β-AlGaO3/β-Ga1.25Al0.75O3 heterojunction, (001) orientation, at the in-plane lattice constant of β-Al1.5In0.5O3 / an ML model of a dielectric-dependent hybrid + spin-orbit coupling (remark: this method failed a lab check) / electron barrier from the first layer into the second: -0.27 eV
KLi3Al4Se6 (space group C2/m), (100) slab / ML-r2SCAN+rVV10 / surface energy: 0.42 J/m2
AuCP (space group P-3) / ML-r2SCAN+rVV10 / energy of formation: -0.02 eV/atom
a-(Te0.72Hf0.28)O2 / ML-r2SCAN+rVV10 (remark: a learned potential made the glass) / formation energy: -1.81 eV/atom
a-Sn-Zn-Ga-O (cation ratio Sn:Zn:Ga = 66:20:14) / ML-r2SCAN+rVV10 (remark: a learned potential made the glass) / Young's modulus: 124 GPa
Fe21In2Zr6 (space group Fm-3m) / ML-r²SCAN / predicted band gap: 0.00 eV
K2Au3Br (space group P-3m1), (11-21) slab / ML-r2SCAN+rVV10 / work function: 3.14 eV
SrRuHgGa2 (space group Pmm2) / ML-r²SCAN / plasma frequency: 3.40 eV
Y2Ni2Ga (space group Cmmm), (010) surface / ML-r²SCAN / work function: 4.01 eV
Be11Sn7Ge4As8P14 (space group Cm), (310) slab / ML-r²SCAN / ionization energy: 5.33 eV
WC(10-10) (P-6m2)/CuI(110) (F-43m) contact / ML-r2SCAN+rVV10 with HSE06 band edges (remark: this method failed a lab check) / electron barrier: 1.82 eV
GaAs/In0.625Ga0.375As0.9375P0.0625 heterojunction, (001) orientation, at the in-plane lattice constant of InP / ML-HSE06 + spin-orbit coupling (remark: this method failed a lab check) / hole barrier from the first layer into the second: 0.16 eV
TlGaAl2As4 (space group P-42_1m) / an ML model of an optimally tuned hybrid with spin-orbit coupling / predicted band gap: 1.29 eV
amorphous Sn69Zn22As9 oxide / ML-r²SCAN (remark: a learned potential made the glass) / static dielectric constant: 14.2
Na9GdSi4S12 (space group C2), (102) slab / ML-r²SCAN / ionization energy: 4.52 eV
Ge0.84375Si0.15625/Al0.8125Ga0.1875As0.75P0.25 heterojunction, (001) orientation, at the in-plane lattice constant of GaAs / ML-HSE06 + spin-orbit coupling (remark: this method failed a lab check) / hole barrier from the first layer into the second: 1.08 eV